Output of a DFT surrogate for materials that may not exist:

Calculations on a sulfur dopant on an arsenic site in ordered MgSiAs0.5P1.5 (space group C2, No. 5) (defect formation energy minimized over growth conditions) with ML-r2SCAN with HSE06 band edges (remark: further charges may be stable) yield a formation energy with Fermi level in mid gap of 1.02 eV.